Source of all values: a machine-learned model estimating the named method's output, not calculations or measurements. Some random noise has been added.

Turning to a B–Au defect pair (Bᵢ–Au_Ga) in zinc-blende gallium antimonide, the estimated hybrid DFT (HSE06) binding energy of the complex for neutral defects (positive means attraction) amounts to about 2.09 eV.
For the nearest-neighbour configuration of a single tungsten adatom and the Zr_Mo substitutional defect in 1L-MoS2, the pair binding energy (neutral charge states, negative if unbound) at the estimated hybrid DFT (HSE06) level of theory is about 0.8 eV.
As for the Br-Pt pair (Br_O–Pt_Ti) in anatase TiO₂, the complex binding energy for neutral defects (isolated defects minus complex) with estimated hybrid DFT (HSE06) comes out at 3.5 eV.
We consider the Nb–Hf complex (Nb$_{\mathrm{Al}}$–Hf$_{\mathrm{i}}$) in AlN, for which the estimated hybrid DFT (HSE06) binding energy (positive if they attract) (between neutral defects) is -0.3 eV.
The value we adopt for the estimated hybrid DFT (HSE06) complex binding energy (energy cost of separating the pair) for neutral pair from neutral constituents of the B–Ti complex (B_i–Ti_i) in CuAu-I ordered In0.5Ga0.5As (P-4m2, compositionally ordered alloy) is 1.50 eV.
In this work, the pairing energy (positive if bound) for neutral defects for the complex formed by iron replacing titanium and an interstitial scandium atom (Fe_Ti–Sc_i) in rutile (TiO2) at the estimated hybrid DFT (HSE06) level is 3.77 eV.
Estimated hybrid DFT (HSE06) predicts the binding energy (positive if they attract) (between neutral defects) for the complex formed by substitutional bromine on the oxygen site and substitutional boron on the zinc site in ZnO (zinc oxide) to be about 0.77 eV.
